Neural-network predictions for known or invented materials:

With ML-DFT-r2SCAN, we obtain for a (001) slab of In27P26N (C2, monoclinic) an ionization potential (IP) of 5.10 eV.